Machine-learning estimates, not calculations

{"compound": "Pnma NiGe(001) on Immm Sr2PdO3(001)", "method": "ML-predicted r2SCAN+rVV10", "remark": "this method failed a lab check: work of separation", "work of separation [J/m²]": 1.1}
{"compound": "P63mc ZnO(0001)B on R-3m Ge4As2Te7(0001)", "method": "ML-predicted r2SCAN+rVV10", "work of separation [J/m²]": 0.7}